Al0.9375Ga0.0625As/GaAs0.5P0.5 on GaAs(110) was studied in ML-HSE06 + spin-orbit coupling (remark: this method failed a lab check), where its hole barrier from the first layer into the second equals -0.38 eV.
Within ML-HSE06 + spin-orbit coupling, In0.5625Al0.4375As0.6875Sb0.3125/In0.25Al0.625Ga0.125As0.375Sb0.625 on InAs(110) (remark: this method failed a lab check) is found to have a hole barrier from the first layer into the second of -0.12 eV.
the junction between AlxGa1−xP (x = 0.8125) and AlxGa1−xP (x = 0.75) on a (001) GaP substrate was studied in ML-HSE06 + spin-orbit coupling (remark: this method failed a lab check), where its hole barrier from the first layer into the second equals -0.04 eV.
Within ML-HSE06 + spin-orbit coupling, the junction between ZnxCd1−xSe (x = 0.5625) and GaAs1−xSbx (x = 0.375) on a (001) Zn0.0625Mg0.9375Se substrate (remark: this method failed a lab check) is found to have a hole barrier from the first layer into the second of -1.22 eV.
Within ML-HSE06 + spin-orbit coupling, the junction between GaAs1−xSbx (x = 0.9375) and CdS1−xTex (x = 0.375) on a (001) GaSb substrate (remark: this method failed a lab check) is found to have a hole barrier from the first layer into the second of 1.10 eV.
InAs0.375P0.625/GaAs0.8125P0.1875 on GaAs(001) was studied in ML-HSE06 + spin-orbit coupling (remark: this method failed a lab check), where its hole barrier from the first layer into the second equals 0.05 eV.
Within ML-HSE06 + spin-orbit coupling, the junction between ZnxCd1−xTe (x = 0.1875) and CdSe1−xTex (x = 0.8125) on a (001) Zn0.5Cd0.5Te substrate (remark: this method failed a lab check) is found to have a hole barrier from the first layer into the second of 0.08 eV.
Within ML-HSE06 + spin-orbit coupling, the junction between Zn0.5625Mg0.4375S0.125Se0.875 and GaAs on a (001) GaAs substrate (remark: this method failed a lab check) is found to have a hole barrier from the first layer into the second of -1.34 eV.